{"compound": "amorphous Ni36Co42B13Fe9", "method": "ML-r2SCAN", "remark": "a learned potential made the glass", "density [g/cm³]": 8.5}
{"compound": "amorphous Ge22La40S23Se15", "method": "ML-r²SCAN+rVV10", "remark": "a learned potential made the glass", "density [g/cm³]": 5.7}
{"compound": "amorphous Hf85Mo15 oxide", "method": "ML-r²SCAN+rVV10", "remark": "a learned potential made the glass", "density [g/cm³]": 8.7}
{"compound": "amorphous Mg57Hf43 oxide", "method": "ML-r²SCAN+rVV10", "remark": "a learned potential made the glass", "density [g/cm³]": 6.5}
{"compound": "amorphous Si55Na26Ni12Ti7 oxide", "method": "ML-r²SCAN+rVV10", "remark": "a learned potential made the glass", "density [g/cm³]": 2.6}
{"compound": "amorphous B₁₅Te₁₁Zr₇₄", "method": "ML-r2SCAN", "remark": "a learned potential made the glass", "density [g/cm³]": 6.4}
{"compound": "Ag₅₃Si₃₂Ta₁₅ glass", "method": "ML-r²SCAN+rVV10", "remark": "a learned potential made the glass", "density [g/cm³]": 9.2}
{"compound": "amorphous Ge₈S₂₃Sb₁₂Te₅₇", "method": "ML-r²SCAN+rVV10", "remark": "a learned potential made the glass", "density [g/cm³]": 5.0}